Ca3ZnO4 [Pm], interstitial O; ML-hybrid DFT (HSE06) (remark: further charges may be stable); (+/0) donor level above the valence band: 0.50 eV
WTe2 [P6_3/mmc], substitutional F on the Te site (F_Te); ML-DD-RSH-CAM (remark: further charges may be stable); (+/0) donor level above the valence band: 0.62 eV
Ag2BeSiSe4 [I-4], substitutional Al on the Be site (Al_Be); ML-hybrid DFT (HSE06) (remark: further charges may be stable); (+/0) donor level above the valence band: 2.45 eV
Ca2Ti3O8 [C2/m], H interstitial defect (H_i); ML-hybrid DFT (HSE06) (remark: further charges may be stable); (+/0) donor level above the valence band: 3.82 eV
C16H16N2O3S [P-1], C on S's site; ML-DD-RSH-CAM (remark: further charges may be stable); (+/0) donor level above the valence band: 0.99 eV
GaPO4 [I-4], substitutional Sc on the Ga site (Sc_Ga); ML-r2SCAN with HSE06 band edges (remark: further charges may be stable); (+/0) donor level above the valence band: 0.99 eV
Ca2In2O5 [C2/m], H interstitial defect (H_i); ML-DD-RSH-CAM (remark: further charges may be stable); (+/0) donor level above the valence band: 4.55 eV
GeIrSe [P2_1], substitutional F on the Se site (F_Se); ML-DD-RSH-CAM (remark: further charges may be stable); (+/0) donor level above the valence band: 0.47 eV
Bi4Ta2O11 [P-1], substitutional W on the Ta site (W_Ta); ML-hybrid DFT (HSE06) (remark: further charges may be stable); (+/0) donor level above the valence band: 2.97 eV
ThOSe [P4/nmm], substitutional As on the Se site (As_Se); ML-r2SCAN with HSE06 band edges (remark: further charges may be stable); (+/0) donor level above the valence band: 0.26 eV
GaTaO4 [P2/c], interstitial H; ML-DD-RSH-CAM (remark: further charges may be stable); (+/0) donor level above the valence band: 5.62 eV
MgGeP2 [I-42d], Ge on P's site; ML-hybrid DFT (HSE06) (remark: further charges may be stable); (+/0) donor level above the valence band: 0.34 eV
Sr2OsO6 [P4_2/mnm], substitutional Fe on the Os site (Fe_Os); ML-hybrid DFT (HSE06) (remark: further charges may be stable); (+/0) donor level above the valence band: 0.60 eV
La2GaSbO7 [Imma], vacant O site (Va_O); ML-hybrid DFT (HSE06) (remark: further charges may be stable); (+/0) donor level above the valence band: 2.72 eV
SbO(AsO4) [P212121], Mo on Sb's site; ML-hybrid DFT (HSE06) (remark: further charges may be stable); (+/0) donor level above the valence band: 2.70 eV
MoH4Y(C2O4)(SO4)·H2O [P2_1/c], vacant H site (Va_H); ML-hybrid DFT (HSE06) (remark: further charges may be stable); (+/0) donor level above the valence band: 1.34 eV
Ca2Sn2AsP3 [C2], Sn on Ca's site; ML-r2SCAN with HSE06 band edges (remark: further charges may be stable); (+/0) donor level above the valence band: 0.52 eV
BaSn2O5 [Cmcm], Sn vacancy; ML-r2SCAN with HSE06 band edges (remark: further charges may be stable); (+/0) donor level above the valence band: 1.29 eV
V2WO8 [Cm], substitutional F on the O site (F_O); ML-hybrid DFT (HSE06) (remark: further charges may be stable); (+/0) donor level above the valence band: 2.18 eV
SrCa2P2 [P-3m1], Zn on P's site; ML-r2SCAN+rVV10 with HSE06 band edges (remark: further charges may be stable); (+/0) donor level above the valence band: 1.24 eV
Ca2ZrTiSi2O10 [P-1], H interstitial defect (H_i); ML-r2SCAN with HSE06 band edges (remark: further charges may be stable); (+/0) donor level above the valence band: 3.87 eV
Mg2Ge [Fm-3m], interstitial H; ML-r2SCAN with HSE06 band edges (remark: further charges may be stable); (+/0) donor level above the valence band: 0.36 eV
Tl2FeMo3O6 [P-4m2], interstitial Cu; ML-DD-RSH-CAM (remark: further charges may be stable); (+/0) donor level above the valence band: 1.59 eV
CuCS2 [I-42d, no. 122], Dy on the Cu site; ML-DD-RSH-CAM (remark: further charges may be stable; 4f levels left out); (+/0) donor level above the valence band: 1.57 eV
TeSe [P1], substitutional N on the Se site (N_Se); ML-r2SCAN+rVV10 with HSE06 band edges (remark: further charges may be stable); (+/0) donor level above the valence band: 0.07 eV
Ga2O3 [C2/m], Ni on Ga's site; ML-hybrid DFT (HSE06) (remark: further charges may be stable); (+/0) donor level above the valence band: 1.00 eV
LiMg4Ir2H13 [P63/mmc], interstitial Li; ML-r2SCAN with HSE06 band edges (remark: further charges may be stable); (+/0) donor level above the valence band: 3.96 eV
Fe2O3 [R-3c], interstitial O; ML-PBE0 (remark: further charges may be stable); (+/0) donor level above the valence band: 0.98 eV
MgSnF6 [R-3], substitutional Fe on the Sn site (Fe_Sn); ML-r2SCAN with HSE06 band edges (remark: further charges may be stable); (+/0) donor level above the valence band: 2.27 eV
V2O5 [Pmmn], substitutional F on the O site (F_O); ML-hybrid DFT (HSE06) (remark: further charges may be stable); (+/0) donor level above the valence band: 2.33 eV
BaSc2(SO3)4 [P-1], O vacancy; ML-DD-RSH-CAM (remark: further charges may be stable); (+/0) donor level above the valence band: 3.79 eV
GaAl2N3 [Cc], Ge on Al's site; ML-r2SCAN with HSE06 band edges (remark: further charges may be stable); (+/0) donor level above the valence band: 4.43 eV